Estimates, from a fitted model

Columns: ML-estimated volume per atom [Å³ per atom]; ML-estimated enthalpy of formation from the elements [eV/atom]; ML-estimated thermal conductivity [W/(m K)]
DyCuW2O8 [Pbca], 13.0, -2.39, 2.0
CsCaCdHBr$_4$, 31, -1.58, 0.50
FeC2(SO)2, 16.5, -0.64, 3.3
NaCu(TeO$_4$)F, 12.4, -1.52, 2.9
Rb3PdF7, 18.0, -2.39, 0.9
CuLi$_6$Sn$_4$N$_3$, 15.4, -0.35, 17
Rb$_2$GdGaGe$_4$O$_{12}$, 15.6, -2.29, 1.9
Na2PbO3, 12.9, -1.49, 2.9
YBa$_2$Ni$_3$O$_7$, 13.1, -2.30, 3.3
Bi$_7$Ru$_9$Sb$_8$, 22, -0.10, 3.2
KSrBO$_3$, 14.7, -2.85, 2.1
TePNO$_3$, 15.6, -1.27, 2.6
Cu$_{0.3}$Ni$_{0.7}$BiW$_2$O$_8$, 12.5, -1.84, 1.8
AgNbCl$_6$, 25, -1.23, 0.59
Fe$_3$H, 9.5, 0.00, 23
LiPWO₆, 11.5, -2.39, 3.8
Y$_6$CrP$_3$H$_{18}$S$_6$O$_6$, 12.9, -1.38, 2.1
TeTlPO5, 15.8, -1.71, 1.2
NaAlBeO₃, 10.8, -2.98, 5.0
CdBiSe$_2$Cl, 26, -0.68, 0.62
Eu$_6$NiO$_{12}$, 13.4, -3.00, 3.4
AlAgH4, 11.6, 0.04, 2.3
K$_2$LiBS$_3$, 24, -1.22, 1.2
Sr$_2$La$_{0.0324}$Nd$_{0.0036}$NbAlO$_{6.054}$, 11.9, -3.37, 3.9